| formula | theory | remark | valence band offset (first layer relative to the second layer) [eV] |
|---|---|---|---|
| interface of ZnSe with GaAs0.25P0.6875Sb0.0625 on a (001) GaP substrate | ML-HSE06+SOC | this method failed a lab check | -0.68 |
| interface of ZnCdSe (Zn fraction 0.5625) with CdSTe (Te fraction 0.125) on a (001) InP substrate | ML-HSE06+SOC | this method failed a lab check | 0.11 |